Approximate values from a learned model for materials that may not exist.

Task: estimate the ML-r²SCAN+rVV10 result for cubic C (111)/Ca3SnO (100) (remark: this method failed a lab check).
Answer: W_sep 2.6 J/m²

Task: estimate the ML-r²SCAN+rVV10 result for amorphous Te57B23Se20 (remark: a learned potential made the glass).
Answer: formation energy 0.0 eV/atom

Q: What does an ML model of a dielectric-dependent hybrid with spin–orbit coupling give for the BaTi0.25Zr0.75O3–Pb0.5Sr0.5SnO3 heterointerface on PbHfO3(001) (remark: this method failed a lab check)?
A: The ΔEv (first layer relative to the second layer) is -0.5 eV.

Task: estimate the ML-r²SCAN+rVV10 with HSE06 band edges result for interstitial Cd in Mg6ZrS8 [Fm-3m] (in the growth that favours it most) (remark: further charges may be stable).
Answer: defect formation energy at mid-gap 0.6 eV

Q: What does ML-r²SCAN+rVV10 give for amorphous Ge51Zn32Se17 (remark: a learned potential made the glass)?
A: The elastic modulus is 71 GPa.

Task: estimate the ML-r²SCAN+rVV10 result for Fm-3m NaBr(100) on P-3m1 SrMg2As2(0001) (remark: this method failed a lab check).
Answer: W_sep 0.5 J/m²

Q: What does ML-r²SCAN give for amorphous In2O3–ZnO–SnO2–P2O5 (36.2 mol% In2O3, 44 mol% ZnO, 14.2 mol% SnO2, 5.7 mol% P2O5) (remark: a learned potential made the glass)?
A: The εs is 14.

Q: What does ML-r²SCAN+rVV10 give for amorphous TiO2–HfO2–La2O3–SiO2 (53 mol% TiO2, 35.7 mol% HfO2, 8.1 mol% La2O3, 3.2 mol% SiO2) (remark: a learned potential made the glass)?
A: The formation energy is -3.5 eV/atom.

Q: What does ML-GGA-PBEsol give for Sc5Co4Au10 [P4/mbm]?
A: The intrinsic resistivity at 300 K is 43 μΩ·cm.

Q: What does ML-r²SCAN+rVV10 with HSE06 band edges give for the Ag2BaSnS4 (001)/Sr2Nb2O7 (010) interface?
A: The ΔEv (film relative to the substrate) is 2.7 eV.

Task: estimate the ML-r²SCAN+rVV10 result for amorphous Hf44Ti32Ta24 oxide (remark: a learned potential made the glass).
Answer: elastic modulus 124 GPa

Q: What does ML-HSE give for beryllium dinitride(111) [P4_12_12] (from the bulk band edges)?
A: The valence band maximum below the vacuum level is 7.0 eV.

Q: What does ML-r²SCAN give for the InAs (110)/ZrCu5 interface?
A: The interface energy per unit area is 0.5 J/m².

Q: What does ML-r²SCAN give for LaIrO4(10-1) [P2_1/c]?
A: The work function φ is 5.3 eV.

Task: estimate the ML-r²SCAN+rVV10 result for Fm-3m TiC(100) on P3121 Te(10-10) (remark: this method failed a lab check).
Answer: W_sep 0.6 J/m²

Q: What does ML-r²SCAN+rVV10 with HSE06 band edges give for an Ag (110) contact to single-layer h-BN (remark: this method failed a lab check)?
A: The Schottky barrier height for electrons is 2.3 eV.

Q: What does ML-r²SCAN with HSE06's shift give for amorphous Si36Ge25Ga21Te18 (remark: a learned potential made the glass; this method failed a lab check)?
A: The estimated Tauc gap energy ET is 0.7 eV.

Q: What does ML-HSE give for ZnGa2GeP4 [I-4]?
A: The estimated VBM–CBM gap is 1.9 eV.

Task: estimate the ML-r²SCAN+U result for CsRb3Ni6P8O28 [P21/c].
Answer: hole effective mass 18 m₀

Q: What does ML-r²SCAN give for RaNa(OH)4·H2O [P2/c] (remark: without LO-TO splitting)?
A: The highest optical phonon frequency at Γ is 3775 cm^-1.

Q: What does ML-r²SCAN+rVV10 with HSE06 band edges give for the β-silicon nitride-structured Si3N4 (10−10)/Ir (001) interface?
A: The Schottky barrier height for electrons is 3.8 eV.

Task: estimate the ML-r²SCAN result for MgAl2Se4 [Pnma].
Answer: ε(0) 11

Task: estimate the ML-r²SCAN+rVV10 result for Bi4As2S3 [C2/m].
Answer: formation energy -0.2 eV/atom

Q: What does ML-r²SCAN give for Zr14Hf7TiO44(010) [P1]?
A: The surface formation energy is 1.5 J/m².

Task: estimate the ML-r²SCAN result for a Ga3Sb/a-ZrO2 stack (remark: a learned potential made the glass; this method failed a lab check).
Answer: effective work function 4.1 eV

Q: What does ML-r²SCAN give for Mg2ZnTe3 [Cmc2_1] (temperature: 300)?
A: The isotope-pure κph at T = 300 K, averaged over directions (BTE, r2SCAN) is 10 W/mK.

Task: estimate the ML-r²SCAN result for Y2InAl2 [Cmmm].
Answer: incompressibility 69 GPa

Q: What does ML-r²SCAN+rVV10 give for a Ta (111) contact to single-layer GeS?
A: The work of adhesion W_adh for rigid separation is 5.9 J/m².

Q: What does ML-HSE give for amorphous SiO2–Y2O3–MgO (63.2 mol% SiO2, 14.9 mol% Y2O3, 21.8 mol% MgO) (remark: a learned potential made the glass)?
A: The estimated Eg (with band tails) is 5.7 eV.

Q: What does ML-HSE give for F vacancy in BaGaF5 [P21/c] (remark: further charges may be stable)?
A: The (+/0) defect level above the top of the valence band is 6.4 eV.

Task: estimate the ML-r²SCAN+D3 result for amorphous Se41Ga33Te26 (remark: a learned potential made the glass).
Answer: formation energy -0.4 eV/atom

Task: estimate the ML-r²SCAN+rVV10 result for P21/m MoTe2(001) on Pm-3m Mg3NF3(100) (remark: this method failed a lab check).
Answer: W_sep 0.4 J/m²